Calculated results with some random noise added

{"compound": "monoclinic ZrO2", "system": "Si–Cl defect pair (Si_Zr–Cl_O)", "method": "approximate HSE", "remark": "the host may rearrange around Cl_O–Si_Zr(+3)", "(+1/+3) level relative to the valence band maximum [eV]": 1.11}
{"compound": "α-Al2O3", "space_group": "R-3c", "system": "C on O's site next to Ge on Al's site", "method": "approximate HSE", "remark": "C_O–Ge_Al(+7) can rearrange into a lower defect; C_O–Ge_Al(+7) is lower with its parts further apart; C_O–Ge_Al(+7) may not be converged; C_O–Ge_Al(+5) may not be converged; the host may rearrange around C_O–Ge_Al(+7)", "(+5/+7) level relative to the valence band maximum [eV]": 0.22}
{"compound": "HfZrO4", "space_group": "Pc", "system": "Al on Hf's site next to Y on Hf's site, an ordered alloy", "method": "approximate HSE", "remark": "the host may rearrange around Al_Hf–Y_Hf(0)", "(-2/0) level relative to the valence band maximum [eV]": 1.94}
{"compound": "diamond cubic Si", "space_group": "No. 227", "system": "Ga–B defect pair (Ga_Si–B_Si)", "method": "approximate HSE", "(-1/0) level relative to the valence band maximum [eV]": 0.24}
{"compound": "4H-SiC", "space_group": "P63mc", "system": "S on C's site next to a vacancy of C", "method": "approximate HSE", "(+1/+2) level relative to the valence band maximum [eV]": 1.31}
{"compound": "hexagonal GaN", "system": "N–P defect pair (N_i–P_N)", "method": "approximate HSE", "remark": "P_N–N_i(+3) has rearranged away from the named sites", "(+1/+3) level relative to the valence band maximum [eV]": 1.08}
{"compound": "m-HfO2", "system": "Lu–C defect pair (Lu_Hf–C_O)", "method": "approximate HSE", "(+2/+3) level relative to the valence band maximum [eV]": 2.93}
{"compound": "cubic Sc2O3", "space_group": "No. 206", "system": "N-on-O substitution", "method": "approximate HSE", "(0/+2) level relative to the valence band maximum [eV]": 2.32}
{"compound": "wurtzite AlN", "space_group": "P63mc", "system": "B on Al's site next to Y on Al's site", "method": "approximate HSE", "(-1/0) level relative to the valence band maximum [eV]": 5.36}